Estimates for ideal, clean interfaces

Hf(10-11) (P63/mmc)/WSi2(001) (I4/mmm); ML-r2SCAN+rVV10; work of separation: 4.37 J/m²
Co2Si(101) (Pnma)/AgYTe2(101) (P-421m); ML-r2SCAN+rVV10 (remark: this method failed a lab check: work of separation); work of separation: 2.02 J/m²
I-43d Y2C3(110) on Pnma Sr3SiO(100); ML-r2SCAN+rVV10 (remark: this method failed a lab check: work of separation); work of separation: 1.59 J/m²
YB2(11-20) (P6/mmm)/Co(100) (Fm-3m); ML-r2SCAN+rVV10; work of separation: 3.11 J/m²
P-62m Pd2Si(10-10) on C2/m In2Si2O7(010); ML-r2SCAN+rVV10 (remark: this method failed a lab check: work of separation); work of separation: 2.01 J/m²
PdCoO2(01-15) (R-3m)/Pm(0001) (P63/mmc); ML-r2SCAN+rVV10; work of separation: 4.12 J/m²
P-6m2 WC(10-11) on P-6m2 MoC(11-20); ML-r2SCAN+rVV10; work of separation: 5.05 J/m²
I41/amd TiO2(101) on P21/c Sr2B2O5(101); ML-r2SCAN+rVV10; work of separation: 1.08 J/m²
NbB2(0001) (P6/mmm)/Pt2Si(100) (I4/mmm); ML-r2SCAN+rVV10; work of separation: 4.73 J/m²
Fm-3m Ag(111) on Im-3m Na(110); ML-r2SCAN+rVV10; work of separation: 1.16 J/m²
film of Pb(111) on MoB(110); ML-r2SCAN+rVV10 (remark: this method has passed no lab check, and failed one on pairs that react); work of separation: 1.7 J/m²
InN(10-10) (P63mc)/Y2SiO5(11-1) (C2/c); ML-r2SCAN+rVV10; work of separation: 1.14 J/m²
film of AgMg(110) on CaMoO4(001); ML-r2SCAN+rVV10 (remark: this method failed a lab check: a work of adhesion's change between two substrates); work of separation: 0.69 J/m²
LaVO4(001) (P21/c)/OsAl2(001) (I4/mmm); ML-r2SCAN+rVV10; work of separation: 2.33 J/m²
W(100) (Im-3m)/TaRu(101) (P4/mmm); ML-r2SCAN+rVV10; work of separation: 5.3 J/m²
Fd-3m PrPt2(110) on Fm-3m ZrB12(110); ML-r2SCAN+rVV10; work of separation: 3.94 J/m²
ZrSi2(010) (Cmcm)/CrB4(101) (Pnnm); ML-r2SCAN+rVV10; work of separation: 3.28 J/m²
Yb(111) (Fm-3m)/LiNbO2(0001) (P63/mmc); ML-r2SCAN+rVV10 (remark: this method failed a lab check: work of separation); work of separation: 0.97 J/m²
film of Zr(0001) on Li3PO4(110); ML-r2SCAN+rVV10 (remark: this method failed a lab check: a work of adhesion's change between two substrates); work of separation: 0.92 J/m²
Ni3Si(110) (Pm-3m)/SrMg2Sb2(10-11) (P-3m1); ML-r2SCAN+rVV10 (remark: this method failed a lab check: work of separation); work of separation: 2.08 J/m²
P6322 Ni3N(10-11) on Pm-3m Ni3Ge(110); ML-r2SCAN+rVV10; work of separation: 4.28 J/m²
ThOTe(001) (P4/nmm)/Ba3TiS5(001) (I4/mcm); ML-r2SCAN+rVV10; work of separation: 0.59 J/m²
TaN(100) (Fm-3m)/Li3TaO4(001) (C2/c); ML-r2SCAN+rVV10 (remark: this method failed a lab check: work of separation); work of separation: 2.09 J/m²
TiSi(210) (Pnma)/NbP(103) (I41md); ML-r2SCAN+rVV10; work of separation: 2.48 J/m²
Ni3Sn4(001) (C2/m)/HfH2(101) (I4/mmm); ML-r2SCAN+rVV10; work of separation: 2.2 J/m²
AgBr(100) (Fm-3m)/Al2O3(0001) (R-3c); ML-r2SCAN+rVV10; work of separation: 0.93 J/m²
Ni3Si(111) (Pm-3m)/Si2N2O(010) (Cmc21); ML-r2SCAN+rVV10 (remark: this method failed a lab check: work of separation); work of separation: 2.38 J/m²
LaZn(110) (Pm-3m)/Pd7Se2(001) (P21/c); ML-r2SCAN+rVV10; work of separation: 3.2 J/m²
Hf(10-10) (P63/mmc)/Mo3Ge(100) (Pm-3n); ML-r2SCAN+rVV10; work of separation: 5 J/m²
ScGe2(021) (Cmcm)/Ir3Si4(100) (Pnma); ML-r2SCAN+rVV10; work of separation: 2.52 J/m²
Ni3Si(100) (Pm-3m)/HfH2(101) (I4/mmm); ML-r2SCAN+rVV10; work of separation: 3.91 J/m²
CuAl2(110) (I4/mcm)/Ta2Si(112) (I4/mcm); ML-r2SCAN+rVV10; work of separation: 4.2 J/m²